- BaRhPb in P-62m: ML-PBEsol + SOC phonon-limited resistivity at 300 K 115 μΩ cm
- a-SiO2/(Sr,Yb)Ox/a-HfO2 (Sr:Yb = 75:25 in the interlayer): ML-DFT-r2SCAN (remark: a learned potential made the glass; this method failed a lab check; the HfO2 is largely crystalline) threshold shift -0.976 V
- non-crystalline Zr36W27As25S12: ML-r²SCAN+rVV10 (remark: a learned potential made the glass) Young's modulus 129 GPa
- trigonal Ni2ZnGa2 in P-3m1, No. 164: ML-DFT-r2SCAN plasma frequency 6.11 eV
- GaP(110) [F-43m] on CaWO4(001) [I4_1/a]: ML-r²SCAN+rVV10 with HSE06 band edges valence offset (film less substrate) 3.60 eV
- TbS2 in P21/c, Tb vacancy, in the growth that favours it most: ML-r²SCAN with HSE06 band edges (remark: further charges may be stable) formation energy with Fermi level in mid gap 1.56 eV
- Sr3Zn2N in P-3m1, (10-14) surface: an ML model of the study of adsorption in HSE06+D4 (starting from r²SCAN's structures) adsorption energy of H by HSE06+D4 -0.87 eV
- non-crystalline Al0.43Ti0.38Ca0.19OxNy (N/(N+O) = 0.4): ML-r²SCAN+rVV10 (remark: a learned potential made the glass) density 3.43 g/cm³
- YPd3/CdSe(000-1) stack: ML-r²SCAN with HSE06 band edges (remark: this method failed a lab check) electron barrier -0.11 eV
- tetragonal Cu4BiPb3O10 in P4/mmm, No. 123: ML-r²SCAN+rVV10 shear modulus 33.6 GPa
- monoclinic Cr2Hg3Ga2S2Cl6 in C2/c, No. 15: ML-HSEsol estimated band gap 1.23 eV
- amorphous Sb78Al22 oxide: ML-DFT-r2SCAN (remark: a learned potential made the glass) estimated gap with tail states 2.50 eV
- crystalline MgTa deposited on Al2O3, with 2 O/nm² at the interface: ML-DFT-r2SCAN (remark: a learned potential made the glass) unrelaxed work of separation 2.80 J/m²
- rhombohedral Nb4V6Ge2Pd3Se35 in R3m, No. 160: ML-r²SCAN+D4 energy of formation -0.62 eV/atom
- orthorhombic SrHfS3 in Pnma, No. 62, neutral S monovacancy (V(S)), S-rich conditions: ML-DFT-r2SCAN defect formation energy 4.07 eV
- monoclinic CaAg2InCl8 in P2/m, No. 10: ML-DFT-HSE06 estimated band gap 0.05 eV
- AcYSr2(Sr2) in Cm: ML-DFT-r2SCAN mean electron mass 0.81 m_e
- Ca2CrTiSe6 in P-3m1: ML-r²SCAN+rVV10 (remark: without LO-TO splitting) top optical phonon 288 cm-1
- non-crystalline HfO2-ZrO2-SiO2-Al2O3 (33.2 mol% ZrO2, 9.3 mol% SiO2 and 3.6 mol% Al2O3, balance HfO2): ML-DFT-r2SCAN (remark: a learned potential made the glass) static dielectric constant 18.2
- hexagonal BeO in P6_3mc, No. 186: ML-B3LYP electronic permittivity 2.86
- crystalline AlV deposited on Al2O3, with 7 O/nm² at the interface: ML-DFT-r2SCAN (remark: a learned potential made the glass; this method failed a lab check) effective work function 3.88 eV
- a-Ta67Ge20Si13: ML-r²SCAN+rVV10 (remark: a learned potential made the glass) Young's modulus 179 GPa
- NaAg6BiS5 in P212121: ML-r²SCAN+rVV10 (remark: without LO-TO splitting) top optical phonon 323 cm-1
- orthorhombic OsPd2 in Pnma, No. 62, Os–Pd exchange defect, charge: 0: ML-DFT-r2SCAN energy to exchange two nearby atoms 0.39 eV
- orthorhombic YV12Sb3As3C7 in P222, No. 16: ML-DFT-r2SCAN plasma frequency 2.20 eV
- orthorhombic Be6B5P3N14 in Pbcm, No. 57: ML-HSE06, on the structure from r²SCANh electronic permittivity in HSE06 4.00
- triclinic TiZnAl17As19 in P1, No. 1: ML-r²SCAN+rVV10 mean electron mass 2.31 m_e
- non-crystalline Si0.5La0.3B0.2OxNy (N/(N+O) = 0.21): ML-r²SCAN+rVV10 (remark: a learned potential made the glass) formation energy -2.75 eV/atom
- BaSi(BO3)2 in R-3: ML-DFT-r2SCAN static permittivity 9.7
- Na2HfS3 in C2/m: ML-DFT-r2SCAN mean electron mass 0.81 m_e
- Tl4O(CO3) in Pc: ML-DFT-HSE06 estimated band gap 2.34 eV
- non-crystalline Ga0.74Ti0.26OxNy (N/(N+O) = 0.53): ML-DFT-r2SCAN (remark: a learned potential made the glass) static dielectric constant 17.3